Estimated by a model fitted to DFT

With ML-predicted r²SCAN+rVV10, we obtain for the Sc-terminated ScB$_{2}$ (11$\bar{2}$1)/TiAl (101) interface (remark: this method has passed no lab check, and failed one on pairs that react) an interfacial cleavage energy of 2.18 J/m^2. Calculations on P63/mmc CaIn2P2(0001) on Immm K2PtS2(011) with ML-predicted r²SCAN+rVV10 yield a work of separation (WoS) of 0.65 J/m^2.